ML estimates for known or invented materials (not first-principles results).

crystal; symmetry; case; theory; remark; result
Ti-Al-Re-Ni compound Ti9Al6Re6Ni; #63; (041) slab; ML-r2SCAN; -; surface energy 2.41 J m⁻²
BeAl14Ge7TeS7; P1; -; ML-r2SCAN+rVV10 and HSE06; -; clamped-ion dielectric permittivity ε(∞) 8.3
Zn2La4CuMnO10; #65; -; ML-r2SCAN; -; me* 2.01 mₑ
Si(001)–Hf5Si3 interface, with C segregated at the interface; -; -; ML-r2SCAN with HSE06 band edges; this method failed a lab check; Schottky barrier to the conduction band 0.31 eV
Ba3Si (barium silicide); #123; -; ML-r2SCAN; -; estimated bandgap 0.00 eV
GaSb(001)–IrSn interface; -; -; ML-r2SCAN; -; interface energy 0.57 J m⁻²
amorphous Ga–Y–O–N (32.1 at.% Ga, 8.5 at.% Y, 56.4 at.% O and 3 at.% N); -; -; ML-r2SCAN with HSE06's shift; "a learned potential made the glass; this method failed a lab check"; estimated Tauc gap 3.69 eV
Na2Bi(NO3)5·2H2O; #43; (110) slab; ML-r2SCAN; -; surface energy 0.18 J m⁻²
RbYBe2F8 (rubidium yttrium beryllium fluoride); #12; -; ML-r2SCAN; -; E_form -3.76 eV/atom
K2TeS4; P21/c; -; ML-r2SCANh; -; estimated bandgap 2.51 eV
YIrIn; P42/mmc; (112) surface; ML-r2SCAN; -; work function 3.74 eV
Ga2C6Te4Br2·4H2O; #2; -; ML-r2SCAN+rVV10; -; bulk elastic modulus 13.4 GPa
Tb3Hf2Ta3Ti3TlN15; #14; -; ML-r2SCAN; 4f levels left out; estimated bandgap 0.61 eV
Li-Bi-In compound Li2Bi2In; #166; (0001) slab; an ML model of the study of adsorption in HSE06+D4 (starting from r2SCAN+rVV10's structures); -; adsorption energy ΔE_O calculated with HSE06+D4 0.18 eV
ordered SrZr0.4Ti0.6O3; #25; -; ML-PBEsol; -; E_form -3.30 eV/atom
C9H11AlFe2; #12; -; ML-r2SCAN+rVV10; -; hole effective mass mp* 15.2 mₑ